Sc6Ti13Ga2FeC17 (P3m1)
functional: ML-r2SCAN
heat of formation: -0.8 eV/atom

TaMn2Te3 bilayer
functional: ML-r2SCAN+rVV10
remark: this method failed a lab check
work of adhesion (W_ad): 0.33 J/m²

melt-quenched amorphous Si0.82Al0.18O0.764N0.764
functional: ML-r2SCAN+rVV10
remark: a learned potential made the glass
formation energy per atom (E_form): -2.0 eV/atom

amorphous La70Ti30 oxide
functional: ML-r2SCAN+rVV10
remark: a learned potential made the glass
mass density ρ_m: 5.7 g cm⁻³